crystal, space group, case, functional, remark, result
"Pm-3m RuAl(100) on P63mc LaAs(0001)A, fit 2", -, -, ML-r2SCAN+rVV10 with HSE06 band edges, this method failed a lab check, Schottky barrier Φ_n 0.10 eV
Mg13AlTe7S7, R3, (02-21) surface, ML-r2SCAN, -, surface energy σ 0.52 J m-2
Sc₂Ti₂Cu₉Si₆Cl₃, "P31m, trigonal", -, ML-r2SCAN, -, plasma frequency 2.04 eV
Sn-doped Mo at 700 K, -, -, ML-r2SCAN, -, grain boundary segregation free energy -0.91 eV
CaPb₂SSe₂, "P-3m1, trigonal", (0001) surface, ML-r2SCAN+rVV10, -, surface energy σ 0.51 J m-2
cubic LaPd₃(111)/trigonal GaPO₄(0001) contact, -, -, ML-r2SCAN+rVV10 with HSE06 band edges, this method failed a lab check, Schottky barrier Φ_n 2.16 eV
hexagonal Sr(0001) deposited on cubic Rb₂PtCl₆(110), -, -, ML-r2SCAN+rVV10, this method failed a lab check, ideal work of separation 2.34 J m-2
melt-quenched amorphous S₀.₄₂As₀.₂₅Te₀.₁₇Ge₀.₁₆, -, -, ML-r2SCAN+rVV10, a learned potential made the glass, modulus of elasticity in tension 17.7 GPa
hexagonal Ti(0001)/α-BiNbO₄(010) contact, -, -, ML-r2SCAN+rVV10 with HSE06 band edges, this method failed a lab check, Schottky barrier Φ_n 0.64 eV
LaSc₃Fe₁₂O₂₄, "C2/c, monoclinic", "point defect Vac_{Sc}[0], Sc-rich", ML-r2SCAN, -, energy of formation 12.03 eV
MgAlIn3Ga3Cu4, R3m, -, ML-r2SCAN, -, heat of formation -0.08 eV/atom
Dy₅Au₂Sn, "I4/mcm, tetragonal", -, ML-r2SCAN, -, heat of formation -0.79 eV/atom
La₃Pt₄Bi₄, "Immm, orthorhombic", -, ML-r2SCAN, -, predicted E_gap 0.00 eV
Li₂MgSiS₄, "C2/c, monoclinic", (10-1) surface, ML-r2SCAN+rVV10, -, surface energy σ 0.50 J m-2
HfAg₃Zn₁₂, "C2/m, monoclinic", -, ML-r2SCAN, -, G 40.9 GPa
NaFePt₂, "Cmmm, orthorhombic", -, ML-r2SCAN, -, G 51 GPa
Ca₃ScRhO₆, "R-3c, rhombohedral", -, ML-r2SCAN, -, ε(0) 15.4
CuSiAsTe, "R3m, rhombohedral", 300 K, ML-r2SCAN, -, lattice thermal conductivity κ_l in the absence of isotopic disorder 16.5 W m⁻¹ K⁻¹
Ba₂Hf₃Se₈, "C2/m, monoclinic", -, ML-r2SCAN+rVV10, -, predicted E_gap 1.55 eV
RaLaGaS₄, "P2₁/m, monoclinic", (010) surface, ML-r2SCAN+rVV10, -, surface energy σ 0.53 J m-2
Th₃Ta₈Ru₇, "P-3m1, trigonal", (10-16) surface, ML-r2SCAN, -, surface energy σ 2.19 J m-2
Al0.5Ga0.5P/AlAs0.75P0.25 on GaP(110), -, -, ML-HSE06 + SOC, this method failed a lab check, ΔE_v (Al₀.₅Ga₀.₅P relative to AlAs₀.₇₅P₀.₂₅) -0.31 eV
monolayer PbI2 on Cd(10-10), -, -, ML-r2SCAN+rVV10, -, unrelaxed W_sep 0.25 J m-2
In₃SbSe₆, "P-1, triclinic", -, ML-r2SCAN+rVV10, -, hole mass 1.04 m_e